Estimates from a network trained on simulations for real and hypothetical materials (not calculations):

With ML-r²SCAN, we obtain for amorphous Ti57Ta29Si14 oxide (remark: a learned potential made the glass) a predicted gap with tail states of 3.03 eV.
With ML-HSE06, we obtain for glassy Ga–Ge–As–S (9 at.% Ga, 10 at.% Ge, 22 at.% As and 59 at.% S) (remark: a learned potential made the glass) a predicted gap without tail states of 2.62 eV.
With ML-HSE06, we obtain for glassy SiAlSrOx (Si:Al:Sr = 55:39:6) (remark: a learned potential made the glass) a predicted gap with tail states of 5.67 eV.
Calculations on glassy Si–As–Te (22 at.% Si, 7 at.% As and 71 at.% Te) with ML-HSE06 (remark: a learned potential made the glass) yield a predicted gap without tail states of 1.58 eV.
With ML-r²SCAN, we obtain for glassy AlLaTaOx (Al:La:Ta = 47:28:25) (remark: a learned potential made the glass) a predicted gap with tail states of 4.13 eV.
Calculations on glassy Ga–As–Te–S (13 at.% Ga, 25 at.% As, 23 at.% Te and 39 at.% S) with ML-r²SCAN+D3 (remark: a learned potential made the glass) yield a predicted gap without tail states of 1.32 eV.
Calculations on glassy Ga–Ge–As–Te (7 at.% Ga, 6 at.% Ge, 53 at.% As and 34 at.% Te) with ML-r²SCAN+D3 (remark: a learned potential made the glass) yield a predicted gap without tail states of 1.13 eV.
Calculations on glassy Si–As–S (17 at.% Si, 28 at.% As and 55 at.% S) with ML-r²SCAN+D3 (remark: a learned potential made the glass) yield a predicted gap without tail states of 2.33 eV.
With ML-r²SCAN, we obtain for glassy Si-Sr-O-N (cation ratio Si:Sr = 80:20, N/(N+O) = 0.27) (remark: a learned potential made the glass) a predicted gap with tail states of 3.48 eV.
Calculations on amorphous C49La35Mg10Al6 oxide with ML-r²SCAN (remark: a learned potential made the glass) yield a predicted gap with tail states of 4.30 eV.
Calculations on glassy Ga-Ti-O-N (cation ratio Ga:Ti = 90:10, N/(N+O) = 0.29) with ML-r²SCAN (remark: a learned potential made the glass) yield a predicted gap with tail states of 2.41 eV.
With ML-r²SCAN, we obtain for glassy AlSiTaOx (Al:Si:Ta = 66:18:16) (remark: a learned potential made the glass) a predicted gap with tail states of 3.96 eV.